According to ML-r2SCAN+U, SrLaMo₂O₆ in Pc has an energy difference from the first conduction band to the next with the same spin of 0.03 eV.